Approximate values: calculated results with some random noise added.

Method: approximate HSE06; property: association energy for Fermi level in the middle of the gap (positive means attraction); structure: a lithium–germanium defect pair (Li_i–Ge_Si) in Si; value: about -0.51 eV.
For the association energy for (O_N-Y_Al)^{+1} from O_N^{+1} + Y_Al^{0} (positive means attraction) of an yttrium–oxygen defect pair (Y_Al–O_N) in AlN, approximate HSE06 yields 0.8 eV.
Entry for Ca on Hf's site next to Nb on Hf's site in monoclinic HfO2 (P21/c): approximate PBE0 association energy for (Ca_Hf-Nb_Hf)^{-2} from Ca_Hf^{-2} + Nb_Hf^{0} (positive means attraction) = 0.28 eV.
The approximate HSE06 result for the association energy for Fermi level at the conduction band minimum (positive means attraction) of a hydrogen–niobium defect pair (H_i–Nb_Mo) in 2H-MoS2 (P63/mmc, no. 194) is about -0.64 eV.
Approximate HSE06 association energy for (F_O-N_O)^{+1} from F_O^{+1} + N_O^{0} (positive means attraction) for F on O's site next to N on O's site in cubic Y2O3 (Ia-3): about 0.00 eV.
The approximate r2SCAN number for the association energy for (W_Hf-V_O)^{+4} from W_Hf^{+2} + V_O^{+2} (positive means attraction) of W on Hf's site next to a vacancy of O in monoclinic HfO2 (P21/c) is about -0.63 eV.
The entry for a vacancy–zirconium defect pair (V_La–Zr_La) in A-La2O3 (remark: the host may rearrange around Zr_La–v_La(0); the host may rearrange around v_La(-1)) records the approximate r2SCAN association energy for (Zr_La-V_La)^{0} from Zr_La^{+1} + V_La^{-1} (positive means attraction) as 1.0 eV.
We consider a carbon–carbon defect pair (C_B–C_B) in hexagonal BN, for which the approximate r2SCAN association energy for (C_B-C_B)^{0} from C_B^{0} + C_B^{0} (positive means attraction) is -0.02 eV.
If you need the association energy for (C_O-V_O)^{0} from C_O^{-2} + V_O^{+2} (positive means attraction) for C on O's site next to a vacancy of O in HfZrO4 (Pc, an ordered alloy), approximate PBE0 gives 1.6 eV.
System: B on Si's site next to Hf on Si's site in β-Si3N4 (P63/m) (remark: some electrons of B_Si–Hf_Si(-2) may be the host's own); functional: approximate HSE06; association energy for (B_Si-Hf_Si)^{-2} from B_Si^{-1} + Hf_Si^{-1} (positive means attraction): 0.24 eV.
Here the association energy for (F_O-N_O)^{+4} from F_O^{+1} + N_O^{+3} (positive means attraction) for a nitrogen–fluorine defect pair (N_O–F_O) in InGaZnO4 (P2/m, no. 10, ordered alloy) (remark: F_O–N_O(+4) may not be converged; the host may rearrange around N_O(+3); N_O(+3) may not be converged) is given by approximate PBE0 as about -1.77 eV.
Entry for P on C's site next to interstitial O in 4H-SiC (P63mc) (remark: P_C–O_i(+1) is lower with its parts further apart): approximate r2SCAN association energy for (P_C-O_i)^{+1} from P_C^{+1} + O_i^{0} (positive means attraction) = -0.60 eV.
